Estimated by a model fitted to DFT

| Formula | Theory | Remark | Result |
|---|---|---|---|
| γ′-Cu3Al(100)/hexagonal niobium nitride (10-10) junction | estimated r2SCAN+rVV10 | - | work of separation per unit area 2 J/m2 |
| tantalum nitride (11-20) [P-62m]/rock-salt terbium monotelluride (100) junction | estimated r2SCAN+rVV10 | - | work of separation per unit area 1.6 J/m2 |
| R-3m PtCoO2(0001) on P213 RhSi(100) | estimated r2SCAN+rVV10 | - | work of separation per unit area 4.9 J/m2 |
| Pnma Ni2Si(001) on R-3m BaGeF6(01-12) | estimated r2SCAN+rVV10 | this method failed a lab check: work of separation | work of separation per unit area 0.8 J/m2 |
| orthorhombic platinum tetrafluoride (010)/hexagonal barium nickelate (10-10) junction | estimated r2SCAN+rVV10 | - | work of separation per unit area 1.1 J/m2 |
| cobalt aluminide (110) on calcium molybdate (112) | estimated r2SCAN+rVV10 | this method failed a lab check: a work of adhesion's change between two substrates | interface separation energy 0.8 J/m2 |
| tetragonal zirconium dihydride (101)/hexagonal hafnium(10-10) junction | estimated r2SCAN+rVV10 | - | work of separation per unit area 2.7 J/m2 |
| Cmcm TiSi2(001) on I41/a SrMoO4(101) | estimated r2SCAN+rVV10 | this method failed a lab check: work of separation | work of separation per unit area 0.7 J/m2 |
| L10 NbIr(110)/hexagonal NdGa2(10-12) junction | estimated r2SCAN+rVV10 | - | work of separation per unit area 3.3 J/m2 |
| Ir(111) on N-ended Ti3AlN(001) (antiperovskite structure) | estimated r2SCAN+rVV10 | this method has passed no lab check, and failed one on pairs that react | interface separation energy 4.6 J/m2 |
| lead(001) on hafnium monosilicide (210) | estimated r2SCAN+rVV10 | this method has passed no lab check, and failed one on pairs that react | interface separation energy 1.3 J/m2 |
| hexagonal SrAs(10-10)/rhombohedral RbDyO2(0001) junction | estimated r2SCAN+rVV10 | - | work of separation per unit area 0.3 J/m2 |